ML-r2SCAN predicts that a (111̄) slab of triclinic Hf₂CO₂ (space group No. 2) has a surface energy of 1.34 J/m2.

ML-RPBE predicts that a (110) slab of tetragonal Pt₄IrRh₄ (space group No. 139) has an adsorption energy of S by RPBE of -1.92 eV.

ML-r²SCAN+rVV10 gives a film of Ru(0001) on Sr₂TiO₄(001) (remark: this method failed a lab check) a work of separation of 1.03 J/m².

ML-PBEsol predicts that monoclinic Ni₃Ga₂Mg₄Hf₉ (space group No. 8) has a formation energy of -0.23 eV/atom.